CuGa3Hf2(001) in Cm, no. 8 was studied in ML-DFT (r2SCAN), where its γ_surf equals 1.63 J m-2.

Cd2GeSe4 in P4/m, no. 83 was studied in ML-r²SCAN+rVV10, where its κL (avg., isotopically pure, 300 K, r2SCAN-BTE) equals 1.70 W/(m·K).

Within ML-r²SCAN+rVV10, Pt (100) [Fm-3m] on HfC (100) [Fm-3m] (remark: this method failed a lab check) is found to have a work of interfacial separation of 3.75 J m-2.

Within ML-r²SCAN+rVV10, Cu3TaSe4 (110) [P-43m] on BiGaO3 (010) [Pcca] (remark: this method failed a lab check) is found to have a work of interfacial separation of 0.69 J m-2.

Within ML-HSEsol, BaMg16Cd15Te32 in P-42m is found to have an estimated band gap Eg of 2.28 eV.

La vacancy hopping in Ge7Ir8La4Mg2Sn in P2, no. 3 (path: the easiest) was studied in ML-r²SCAN on a learned potential's paths, where its migration energy ΔEm equals 2.93 eV.

CoNi3Te8(11-1) in C2/m, no. 12 was studied in ML-DFT (r2SCAN), where its γ_surf equals 0.34 J m-2.

Within ML-r²SCAN with HSE06's shift, amorphous Sc-Mg-O-N (cation ratio Sc:Mg = 96:4, N/(N+O) = 0.09) (remark: a learned potential made the glass; this method failed a lab check) is found to have an estimated Tauc gap of 4.22 eV.

Within ML-hybrid DFT (HSE06), interstitial Na in NaCdP in P4/nmm (remark: further charges may be stable) is found to have a transition level ε(1+/0) measured from the VBM of 1.19 eV.

Within ML-RPBE, the (111) surface of MgCd2As2 in Ibca is found to have an E_ads(N) from RPBE of 1.54 eV.

Na3LiSm2Ta4MoO18 in P-1 was studied in ML-DFT (r2SCAN), where its r2SCAN electronic dielectric constant equals 4.09.

Within ML-DFT (r2SCAN), the (001) surface of LiCuF3 in P21/c (from the bulk band edges) is found to have an ionization potential of 6.47 eV.

A neutral Mg vacancy in Y3Mg3PdGa2 in P-62m (Mg-rich) was studied in ML-DFT (r2SCAN), where its E_f equals 1.74 eV.

Within ML-DFT (r2SCAN), RuZn3(111) in P42/mnm, no. 136 is found to have a WF of 4.42 eV.

the GaN/In0.25Al0.6875Ga0.0625N heterojunction, pseudomorphic on GaN(10−10) was studied in ML-HSE06 + spin-orbit coupling (remark: this method failed a lab check), where its conduction band offset of In0.25Al0.6875Ga0.0625N with respect to GaN equals 0.01 eV.

amorphous TiO1.45N0.36/InP was studied in ML-r²SCAN with hybrid band edges (remark: a learned potential made the glass; this method failed a lab check), where its conduction band offset of Ti1O1.45N0.36 with respect to InP equals 0.91 eV.

B2C5La5 in P63/mmc, no. 194 was studied in ML-DFT (r2SCAN), where its resistivity ρ at 300 K equals 96 μΩ cm.

Within ML-r²SCAN+rVV10 with HSE06 band edges, an Al (111) contact to monolayer MoTe2 (remark: this method failed a lab check) is found to have an n-type Schottky barrier height of 0.45 eV.

Within ML-DFT (r2SCAN), Ca3Cu4Ga2 in C2/m, no. 12 is found to have a K0 of 57 GPa.

O7Sn2Sr3(010) in Cmmm, no. 65 (from the bulk band edges) was studied in ML-r²SCAN+rVV10, where its ionization potential equals 4.57 eV.

Within ML-r²SCAN+rVV10, AlBePSe(10-12) in P3m1, no. 156 (from the bulk band edges) is found to have an ionization potential of 6.00 eV.

Hf2N4ScSr(31-2) in C2/m, no. 12 was studied in ML-DFT (r2SCAN), where its γ_surf equals 1.09 J m-2.

Within ML-DFT (r2SCAN), TaSi2/GaAs (001) is found to have an interface energy E_int of 1.64 J m-2.

S substituting for N in N2O3Ti3 in Cmcm, no. 63 was studied in ML-DD-RSH-CAM (remark: further charges may be stable), where its transition level ε(1+/0) measured from the VBM equals 3.11 eV.